# Output of a DFT surrogate for possibly hypothetical materials (not simulated directly)

Crystal & Space group & System & Theory & Remark & Result \\
\hline
RbLiZn₂O₃ & P4₂/mnm & - & ML-DFT-r2SCAN & - & Young's modulus 101 GPa \\
Ge3Sc2Te6 & R3m & - & ML-r²SCAN+rVV10 & - & absorption cross section per unit volume of a small sphere in water from 400 to 700 nm 8.5 μm²/μm³ \\
Sr5P8 & C2/m & C on P's site & ML-r²SCAN+rVV10 with HSE06 band edges & further charges may be stable & (+/0) thermodynamic transition level below the conduction band edge 1.5 eV \\
Sr₂Cu₂FeAlS₇ & Ima2 & - & ML-r²SCAN+U & - & C66 24 GPa \\